amorphous SiO₂–Al₂O₃–TiO₂ (82 mol% SiO₂, 12.4 mol% Al₂O₃, 5.6 mol% TiO₂)
functional: ML-r²SCAN
remark: a learned potential made the glass
estimated gap with tail states: 3.48 eV

amorphous Si₁₃As₉Te₇₈ (at.%)
functional: ML-HSE06
remark: a learned potential made the glass
estimated gap without tail states: 1.38 eV

amorphous SiO₂–Ta₂O₅–Y₂O₃ (63 mol% SiO₂, 25.3 mol% Ta₂O₅, 11.6 mol% Y₂O₃)
functional: ML-r²SCAN
remark: a learned potential made the glass
estimated gap with tail states: 3.98 eV

amorphous SiO₂–SrO–Ta₂O₅ (81.1 mol% SiO₂, 13.7 mol% SrO, 5.3 mol% Ta₂O₅)
functional: ML-r²SCAN
remark: a learned potential made the glass
estimated gap with tail states: 4.05 eV

amorphous Si₈Sb₂₁Se₇₁ (at.%)
functional: ML-r2SCAN+D3
remark: a learned potential made the glass
estimated gap without tail states: 1.32 eV

amorphous Si₀.₇₃Y₀.₁₇Sr₀.₁O₁.₃₇N₀.₃
functional: ML-HSE06
remark: a learned potential made the glass
estimated gap with tail states: 4.75 eV

amorphous SiO₂–Sc₂O₃ (87 mol% SiO₂, 13 mol% Sc₂O₃)
functional: ML-r²SCAN
remark: a learned potential made the glass
estimated gap with tail states: 4.41 eV

amorphous As69La31 oxynitride with 20% N
functional: ML-HSE06
remark: a learned potential made the glass
estimated gap with tail states: 3.81 eV

amorphous Ga₁₀As₁₄S₇₆ (at.%)
functional: ML-r2SCAN+D3
remark: a learned potential made the glass
estimated gap without tail states: 1.78 eV

amorphous Si₀.₄₈Sr₀.₂₈Sc₀.₁₉Ti₀.₀₅O₁.₃₁N₀.₂₁
functional: ML-r²SCAN
remark: a learned potential made the glass
estimated gap with tail states: 3.16 eV

amorphous SiO₂–Al₂O₃–Ta₂O₅ (88.9 mol% SiO₂, 10 mol% Al₂O₃, 1.1 mol% Ta₂O₅)
functional: ML-r²SCAN
remark: a learned potential made the glass
estimated gap with tail states: 4.74 eV

amorphous MgO–Al₂O₃–SiO₂ (63.7 mol% MgO, 25 mol% Al₂O₃, 11.2 mol% SiO₂)
functional: ML-r²SCAN
remark: a learned potential made the glass
estimated gap with tail states: 3.76 eV

amorphous Ga20Te61S19
functional: ML-HSE06
remark: a learned potential made the glass
estimated gap without tail states: 1.37 eV

amorphous La₀.₅₆Si₀.₄₄O₀.₉₉N₀.₄₉
functional: ML-r²SCAN
remark: a learned potential made the glass
estimated gap with tail states: 3.07 eV

amorphous Ga₈Si₉Te₈₃ (at.%)
functional: ML-HSE06
remark: a learned potential made the glass
estimated gap without tail states: 1.31 eV

amorphous Al₂O₃–SiO₂–MgO (30.7 mol% Al₂O₃, 52.3 mol% SiO₂, 17 mol% MgO)
functional: ML-HSE06
remark: a learned potential made the glass
estimated gap with tail states: 5.47 eV

amorphous Ta45Si39Y12Sr4 oxynitride with 40% N
functional: ML-HSE06
remark: a learned potential made the glass
estimated gap with tail states: 3.42 eV

amorphous Si₀.₆₃Y₀.₂₅Al₀.₁₂O₁.₅₈N₀.₁₆
functional: ML-r²SCAN
remark: a learned potential made the glass
estimated gap with tail states: 4.08 eV

amorphous SiO₂–Ta₂O₅–Y₂O₃–Al₂O₃ (62.1 mol% SiO₂, 20.7 mol% Ta₂O₅, 11 mol% Y₂O₃, 6.2 mol% Al₂O₃)
functional: ML-r²SCAN
remark: a learned potential made the glass
estimated gap with tail states: 4.00 eV

amorphous Si28La27Al26Sc19 oxide
functional: ML-HSE06
remark: a learned potential made the glass
estimated gap with tail states: 5.58 eV

amorphous Si₀.₇₇Al₀.₁₃Ta₀.₁O₁.₆₇N₀.₂₁
functional: ML-r²SCAN
remark: a learned potential made the glass
estimated gap with tail states: 3.17 eV

amorphous S23Ge6Se71
functional: ML-r2SCAN+D3
remark: a learned potential made the glass
estimated gap without tail states: 1.81 eV

amorphous Ge₁₈As₇Se₂₇S₄₈ (at.%)
functional: ML-r2SCAN+D3
remark: a learned potential made the glass
estimated gap without tail states: 2.15 eV

amorphous Si67Ta17Al16 oxide
functional: ML-HSE06
remark: a learned potential made the glass
estimated gap with tail states: 5.05 eV

amorphous Ge₁₉As₅Sb₇Te₂₂Se₄₇ (at.%)
functional: ML-HSE06
remark: a learned potential made the glass
estimated gap without tail states: 1.85 eV

amorphous Al₀.₆₅Si₀.₃₅O₁.₅₅N₀.₀₈
functional: ML-HSE06
remark: a learned potential made the glass
estimated gap with tail states: 4.93 eV

amorphous Sb50Be36La14 oxynitride with 35% N
functional: ML-HSE06
remark: a learned potential made the glass
estimated gap with tail states: 2.93 eV

amorphous Ge19Sb11Se53Te17
functional: ML-r2SCAN+D3
remark: a learned potential made the glass
estimated gap without tail states: 1.47 eV

amorphous Ge₂₆Te₃₇Se₃₇ (at.%)
functional: ML-HSE06
remark: a learned potential made the glass
estimated gap without tail states: 1.66 eV

amorphous La₂O₃–SiO₂ (37.9 mol% La₂O₃, 62.1 mol% SiO₂)
functional: ML-r²SCAN
remark: a learned potential made the glass
estimated gap with tail states: 4.49 eV

amorphous Sb53Si14Te33
functional: ML-r2SCAN+D3
remark: a learned potential made the glass
estimated gap without tail states: 0.99 eV

amorphous SiO₂–Sc₂O₃ (96.4 mol% SiO₂, 3.6 mol% Sc₂O₃)
functional: ML-HSE06
remark: a learned potential made the glass
estimated gap with tail states: 6.24 eV